# Surrogate-model predictions (not simulated directly)

compound; symmetry; system; functional; remark; result
orthorhombic monocalcium aluminate (013) surface; Pnma, orthorhombic; from the bulk band edges; ML-r2SCAN; -; ionization energy 6.92 eV
SnGa on top of Al2O3; -; -; ML-r2SCAN; "a learned potential made the glass; this method failed a lab check"; effective work function 4.20 eV